Task: estimate the ML-r2SCAN shifted to the HSE06 gap + SOC result for rhombohedral KLiPb₂Cl₆ (R3, No. 146).
Answer: direct absorption coefficient at 589 nm 0.0 per μm

Q: What does ML-r2SCAN shifted to the HSE06 gap give for monoclinic Rb₄UF₁₀ (C2/m, No. 12)?
A: The direct absorption coefficient at 589 nm is 0.0 per μm.

Q: What does ML-r2SCAN+rVV10 shifted to the HSE06 gap give for PtS2Br (P21/c)?
A: The direct absorption coefficient at 589 nm is 13.8 per μm.

Q: What does ML-r2SCAN+rVV10 shifted to the HSE06 gap give for tetragonal KBa₂PaS₅ (I4̄m2, No. 119)?
A: The direct absorption coefficient at 589 nm is 0.0 per μm.